# Estimates from a network trained on simulations for real and hypothetical materials

| Formula | Symmetry | Case | Functional | Remark | Result |
|---|---|---|---|---|---|
| orthorhombic calcium zirconate (010)/cubic ScNiSb(110) | - | - | ML-r²SCAN+rVV10 with HSE06 band edges | - | valence offset (film less substrate) -4.2 eV |
| AuAcN2 | Pna2_1, no. 33 | temperature: 300 | ML-DFT-r2SCAN | - | mean lattice thermal conductivity with one isotope of each element at 300 K by the Boltzmann equation in r2SCAN 5 W/(m K) |
| MgZnO2 | Pmc2_1, no. 26 | Li-on-Mg substitution (LiMg) | ML-r²SCAN with HSE06 band edges | further charges may be stable | transition level above valence band (0/-1) 1.2 eV |
| Mg3WO6 | R3 | neutral Mg vacancy, Mg-rich | ML-DFT-r2SCAN | - | defect formation energy 8.9 eV |
| a-SiO2/(Eu,Ti)O_x/a-HfO2 (Eu:Ti = 50:50 in the interlayer) | - | - | ML-DFT-r2SCAN | a learned potential made the glass; this method failed a lab check; the HfO2 is largely crystalline | threshold shift -0.22 V |
| BiInTe | Pnma | (011) surface | ML-r²SCAN+rVV10 | - | ionization potential 5.1 eV |
| VRe/a-ZrO2 | - | - | ML-DFT-r2SCAN | a learned potential made the glass; this method failed a lab check | effective work function 4.0 eV |
| monolayer MoS2 on Zn(0001) | - | - | ML-r²SCAN+rVV10 | - | unrelaxed work of separation 0.5 J/m² |
| amorphous Nb0.9Ga0.1O1.75N0.44 on monolayer WSe2 | - | - | ML-r²SCAN with hybrid band edges | a learned potential made the glass; this method failed a lab check | electron barrier -0.6 eV |
| boron in palladium at 750 K | - | - | ML-DFT-r2SCAN | - | free energy of segregation to grain boundaries -0.3 eV |
| amorphous Al50As45Mg5 oxide | - | - | an ML model of a learned potential | - | density 3.3 g/cm³ |
| VNi2 on CdZnTe2(110) | - | - | ML-DFT-r2SCAN | - | interface energy 1.2 J/m² |
| amorphous Hf0.8Mg0.2O1.1N0.47 on 4H-SiC | - | - | ML-r²SCAN with hybrid band edges | a learned potential made the glass; this method failed a lab check | electron barrier 0.2 eV |
| non-crystalline La2O3–Ta2O5–TeO2 (65.7 mol% La2O3, 24.8 mol% Ta2O5, 9.5 mol% TeO2) | - | - | ML-r²SCAN with HSE06's shift | a learned potential made the glass; this method failed a lab check | estimated Tauc gap 4.8 eV |
| VTa4C5 | I4/m | - | ML-DFT-r2SCAN | - | estimated band gap 0.0 eV |
| SiSn (Sn content 12.5%)/In0.75Ga0.25As0.9375P0.0625 interface, strained to InP (001) | - | - | ML-HSE06 + spin-orbit coupling | this method failed a lab check | electron barrier from the first layer into the second -0.1 eV |
| non-crystalline As43Te30Se27 (at.%) | - | - | ML-DFT-r2SCAN | a learned potential made the glass | static dielectric constant 18 |
| Tl5AcS4 | C2/m, no. 12 | (20-1) slab, from the bulk band edges | ML-r²SCAN+rVV10 | - | ionization potential 4.3 eV |
| InAs0.0625P0.9375/AlAs0.5625Sb0.4375 on InP(110) | - | - | ML-HSE06 + spin-orbit coupling | this method failed a lab check | electron barrier from the first layer into the second 0.6 eV |
| amorphous B40H50N10 at 1.175 g/cm³ | - | - | ML-r²SCAN+rVV10 | a learned potential made the glass | Young's modulus 38 GPa |
| hexagonal NbAu2(11-20) deposited on sulvanite-type copper vanadium selenide (100) | - | - | ML-r²SCAN+rVV10 with HSE06 band edges | this method failed a lab check | electron barrier 0.7 eV |
| C13H19Ge3O5 | P2_1, no. 4 | - | ML-DFT-HSE06 | - | estimated band gap 4.5 eV |
| K3Er2RhS3O3 | C2/m, no. 12 | - | ML-DFT-r2SCAN | 4f levels left out | estimated band gap 1.7 eV |
| Tl(0001) on Ta2C(01−11) (anti-CdI2 structure) | - | - | ML-r²SCAN+rVV10 | this method failed a lab check | work of separation 1.7 J/m² |
| Zn16Hg8Te7Se16S | P31c, no. 159 | (10-11) slab | ML-r²SCAN+rVV10 | - | ionization potential 5.6 eV |
| Ca9Eu6Co10Cu4Ge6P20 | P-1, no. 2 | - | ML-r²SCAN+rVV10 | - | shear modulus 57 GPa |
| Gd3Pt2Tl3 | P-62m, no. 189 | - | ML-DFT-r2SCAN | - | energy of formation -0.8 eV per atom |
| BaNaYIn2Te6 | Cmcm, no. 63 | - | ML-HSE06 with spin-orbit coupling where it matters, averaged at 300 K | - | mean hole mass in HSE06 0.5 mₑ |
| La0.5Bi0.5InO3/NaTa0.5Sb0.5O3 interface, strained to LSAT (001) | - | - | an ML model of a dielectric-dependent hybrid + spin-orbit coupling | this method failed a lab check | hole barrier from the first layer into the second 1.6 eV |
| film of rutile-type ruthenium dioxide (101) on cubic aluminum arsenide (110), coincidence cell 2 | - | - | ML-r²SCAN+rVV10 | this method failed a lab check | work of separation 1.8 J/m² |
| Mg2SnSiP4 | I-4, no. 82 | - | ML-DFT-r2SCAN | - | static permittivity 10 |
| La9Cd3Sn2S9 | I-4m2 | - | ML-DFT-r2SCAN | - | shear modulus 36 GPa |